B3 BeTe(111)B/orthorhombic GeS(100) junction / ML-r2SCAN+rVV10 with HSE06 band edges / hole barrier from BeTe into GeS: 0.48 eV
cubic KHgF3(100)/rhombohedral TiNb3O6(11-20) junction / ML-r2SCAN+rVV10 with HSE06 band edges / hole barrier from KHgF3 into TiNb3O6: -1.77 eV
cubic AlAs(110)/tetragonal InGaSb2(100) [zincblende (110)] junction / ML-r2SCAN+rVV10 with HSE06 band edges / hole barrier from AlAs into InGaSb2: -1.01 eV
cubic RbCl(100)/hexagonal CuAlO2(11-20) junction / ML-r2SCAN+rVV10 with HSE06 band edges / hole barrier from RbCl into CuAlO2: -2.65 eV
rhombohedral KHoS2(0001)/cubic C(100) junction / ML-r2SCAN+rVV10 with HSE06 band edges (remark: 4f levels left out) / hole barrier from KHoS2 into C: 1.63 eV
trigonal CaZn2As2(10-11)/monoclinic BiVO4(11-1) junction / ML-r2SCAN+rVV10 with HSE06 band edges / hole barrier from CaZn2As2 into BiVO4: 2.99 eV
orthorhombic LaGaO3(001)/hexagonal Sr3GaN3(10-11) junction / ML-r2SCAN+rVV10 with HSE06 band edges / hole barrier from LaGaO3 into Sr3GaN3: -2.35 eV
orthorhombic NdRhO3(100)/hexagonal CaP(10-10) junction / ML-r2SCAN+rVV10 with HSE06 band edges (remark: 4f levels left out) / hole barrier from NdRhO3 into CaP: -1.08 eV
orthorhombic AlGaN2(110) [wurtzite (10-10)]/fergusonite-type YVO4(010) junction / ML-r2SCAN+rVV10 with HSE06 band edges / hole barrier from AlGaN2 into YVO4: 1.88 eV
4H SiC(11-20)/tetragonal Ga2AsP(100) [zincblende (110)] junction / ML-r2SCAN+rVV10 with HSE06 band edges / hole barrier from SiC into Ga2AsP: -0.91 eV
trigonal MgCl2(0001)/orthorhombic Si2N2O(110) junction / ML-r2SCAN+rVV10 with HSE06 band edges / hole barrier from MgCl2 into Si2N2O: -1.81 eV
cubic Na2Se(110)/SiC(110) [F-43m] junction / ML-r2SCAN+rVV10 with HSE06 band edges / hole barrier from Na2Se into SiC: -0.76 eV